Machine-learned estimates follow: all values approximate what the named method would give, and none is a calculation or measurement. Some random noise has been added.

For an interface between a-Zr0.7La0.3O1.85 and Si(001) containing the silver interstitial (remark: an idealized interface; a learned potential made the glass), we find the ML-estimated DFT (r2SCAN) dopant segregation energy (positive if the dopant prefers the semiconductor interior to every interface site) to be -1.2 eV.
Within ML-estimated DFT (r2SCAN), the minimum segregation energy (interface minus semiconductor interior, at the most favourable site) for Ta2AlC on Si(111) with tin at a site normally held by Si at the interface (remark: an idealized interface) comes to 0.1 eV.
Using ML-estimated DFT (r2SCAN), we find that the solute segregation energy (energy with the dopant at its preferred interface site less that with it in the semiconductor) for ruthenium at an interstitial site at the Si(111) face beneath a layer of Nb3Ge (remark: an idealized interface) is about -2.6 eV.
As for an interstitial platinum atom at the junction of PtGa2 (fluorite type) and Si(111) (remark: an idealized interface), the interface segregation energy with ML-estimated DFT (r2SCAN) comes out at -1.38 eV.
ML-estimated DFT (r2SCAN) predicts the interface segregation energy (referenced to the dopant inside the semiconductor, negative if the best interface site attracts it) for gallium substituting for Ge placed at the Ni2Ge-on-Ge(110) interface (remark: an idealized interface) to be -0.5 eV.
The segregation energy (minimum dopant energy over interface sites minus its energy within the semiconductor) that ML-estimated DFT (r2SCAN) assigns to one molybdenum atom in an interstitial position at the boundary between Ge(111) and a film of Y5Ge3 (remark: an idealized interface) is about -2.8 eV.
Based on ML-estimated DFT (r2SCAN), the segregation energy per atom (most stable interface position minus a position inside the semiconductor) for a single germanium atom replacing Si at the interface of NiGa on Si(001) (remark: an idealized interface) is estimated at 0.1 eV.
ML-estimated DFT (r2SCAN) minimum segregation energy (interface minus semiconductor interior, at the most favourable site) for CuGa2 on SiGe(001) with interstitial palladium at the interface (remark: an idealized interface): about -1.97 eV.
According to ML-estimated DFT (r2SCAN), the solute segregation energy (energy with the dopant at its preferred interface site less that with it in the semiconductor) for one arsenic atom in place of a host Ge atom at the plane of contact between EuSi2 and Ge(110) (remark: an idealized interface) equals about -1.82 eV.
The bulk-to-interface segregation energy for an interstitial sodium atom at the interface of Si(110) with an overlayer of Zr5Ge3 (remark: an idealized interface), according to ML-estimated DFT (r2SCAN), is -0.8 eV.
What does ML-estimated DFT (r2SCAN) give for the segregation energy (minimum dopant energy over interface sites minus its energy within the semiconductor) of the Zr5Ge3/SiGe(001) interface with an extra manganese atom between lattice sites (remark: an idealized interface)? about -3.2 eV.
Property: best-site segregation energy (interface minus semiconductor interior); system: the Sr/Si(110) interface with an interstitial carbon atom (remark: an idealized interface); ML-estimated DFT (r2SCAN) value: -3.02 eV.
For TaS2 (relaxed from COD 9007815) on Si(001) with the Au_i defect at the interface (remark: an idealized interface), the segregation energy (energy change on moving the dopant from inside the semiconductor to its most stable interface site) expected from ML-estimated DFT (r2SCAN) is about -2.40 eV.
For gold at an interstitial site at the interface of Cu on Si(110) (remark: an idealized interface), the interfacial segregation energy at the ML-estimated DFT (r2SCAN) level of theory is -1.60 eV.
System: interstitial sulfur at an interface site in the Gd/Si(001) stack (remark: an idealized interface); functional: ML-estimated DFT (r2SCAN); interfacial segregation energy: -6.30 eV.
ML-estimated DFT (r2SCAN) segregation energy per atom (most stable interface position minus a position inside the semiconductor) for interstitial fluorine at the junction of Zn and Si(001) (remark: an idealized interface): -1.2 eV.
If you need the bulk-to-interface transfer energy (dopant energy at the best interface site minus that in the semiconductor) for a substitutional nitrogen atom at the junction of a-Lu0.8Nb0.2O1.7 and Ge(001) (remark: an idealized interface; a learned potential made the glass), ML-estimated DFT (r2SCAN) gives -0.8 eV.
